Machine-learning estimates, not calculations

- Pm-3n Nb3Te(110) on Fm-3m CaF2(110): ML-r²SCAN+rVV10 (remark: this method failed a lab check: work of separation) work of separation 1.07 J/m^2
- MgF₂(100)/Cu₃TaS₄(110): ML-r²SCAN+rVV10 work of separation 0.43 J/m^2